Surrogate-model predictions

surrogate HSE06 gives Ge on interstitial sites, q = 0 in cubic BN a kinetic barrier to long-range diffusion of 1.77 eV.
ML-estimated r2SCAN gives the +3 state of P on interstitial sites in TiO2 [P42/mnm] (rutile) a migration energy of 1.25 eV.
surrogate r2SCAN gives P-site F with an adjacent P vacancy [-1] in GaP (zinc-blende) a migration barrier of 2.66 eV.
ML-estimated r2SCAN gives the +2 state of Ba in interstitial configuration in HfO2 [P21/c] (monoclinic) a migration enthalpy of 2.14 eV.
estimated r2SCAN predicts that Ge interstitial, q = +2 in WSe2 [P63/mmc] (bulk 2H) has a diffusion barrier of 1.24 eV.
ML-r2SCAN predicts that the Nb_Si-V_Si pair in CoSi2 [Fm-3m] (fluorite-type) has a kinetic barrier to long-range diffusion of 2.02 eV.
ML-estimated r2SCAN gives migration of interstitial He in Ga2O3 [C2/m] (β-phase, charge +2) a rate-limiting migration barrier of 0.91 eV.
ML-predicted HSE06 gives C on interstitial sites in charge state +4 in GeO2 (rutile) a migration energy of 1.27 eV.
ML-estimated r2SCAN gives vacancy-mediated C diffusion in BAs [F-43m] (zinc-blende, on B's site, paired with a vacancy of B, charge -1) a hopping barrier for long-range diffusion of 3.34 eV.
ML-estimated r2SCAN gives diffusing Re interstitials with charge +1 in YF3 (orthorhombic) a migration enthalpy of 1.58 eV.
ML-predicted r2SCAN gives the Sn_Ca–V_Ca complex in the 0 charge state in CaF2 (fluorite-type) a migration barrier of 2.4 eV.
ML-estimated r2SCAN predicts that Au in interstitial configuration with charge -1 in rhombohedral YOF has a migration barrier of 1.37 eV.
ML-HSE06 gives Co atom at an interstitial site, q = -1 in zinc-blende ZnS a diffusion barrier of 0.76 eV.
estimated r2SCAN meta-GGA gives interstitial vanadium diffusion in ZrO2 [P21/c, No. 14] (monoclinic, q=+2) a migration barrier of 2.7 eV.
ML-estimated HSE06 predicts that Si migration by the interstitial mechanism in ZnSe [F-43m] (zinc-blende, charge +4) has a migration enthalpy of 1.9 eV.
ML-HSE06 predicts that the interstitial Cd atom [+2] in GaAs (zinc-blende) has a diffusion barrier of 0.66 eV.